A machine-learned model estimated all of the following values to approximate the stated functional; they are not calculations or measurements. Some random noise has been added.

The estimated DFT-r2SCAN prediction for the bulk-to-interface segregation energy of Pt at an interstitial site at the interface between HfRh3 and Si(111) (remark: an idealized interface) is -3.1 eV.
With the estimated DFT-r2SCAN functional, the segregation energy for interstitial Nb at the junction of ScGe (CrB type) and Ge(111) (remark: an idealized interface) works out to -2.1 eV.
The estimated DFT-r2SCAN result for the segregation energy per atom (most stable interface position minus a position inside the semiconductor) of Co at an interstitial site at the interface of SiGe(110) with an overlayer of Pt3Si (remark: an idealized interface) is -2.3 eV.
What does estimated DFT-r2SCAN give for the energy of segregation (dopant at the optimal interface site minus dopant in the semiconductor) of an interface between W5Si3 and Si(111) containing S on a host lattice site (remark: an idealized interface)? -1.84 eV.
Applied to the a-Zr0.7La0.3O1.85/Si(100) interface with one N atom in an interstitial position (remark: an idealized interface; a learned potential made the glass), estimated DFT-r2SCAN gives the interfacial segregation energy as -1.00 eV.
We report the estimated DFT-r2SCAN segregation energy (minimum dopant energy over interface sites minus its energy within the semiconductor) for an interstitial Cl atom at the Si(110) face beneath a layer of Ru (remark: an idealized interface) as -2.49 eV.
For reference, the estimated DFT-r2SCAN dopant segregation energy for S on the Si sublattice at the interface of Si(100) with an overlayer of BaSi (remark: an idealized interface) is -4.0 eV.
System: the Se-on-Si substitution at the interface of Si(110) with an overlayer of Ca5Ge3 (remark: an idealized interface); functional: estimated DFT-r2SCAN; interfacial segregation energy (energy at the preferred interface site, taking the semiconductor interior as zero): -3.1 eV.
The best-site segregation energy (interface minus semiconductor interior) for an extra Na atom between lattice sites at the buried interface of ZrVSi-covered Si(110) (remark: an idealized interface), according to estimated DFT-r2SCAN, is -0.4 eV.
